Machine-learning estimates, not calculations

When P-62m Pt2Ge(10-10) on Fm-3m Co(100) is calculated with surrogate r²SCAN+rVV10, the separation work is 4.1 J/m2.
We ran surrogate r²SCAN+rVV10 on a Nb₃B₂(100)/SrGd₂O₄(100) stack (remark: this method failed a lab check: work of separation) and found that its separation work is 2.01 J/m2.
When a Ni(111)/TiRu(100) stack is calculated with surrogate r²SCAN+rVV10, the separation work is 5.08 J/m2.
We ran surrogate r²SCAN+rVV10 on Pa-3 PdAs2(110) on P21/m Ta2Se3(10-1) and found that its separation work is 0.57 J/m2.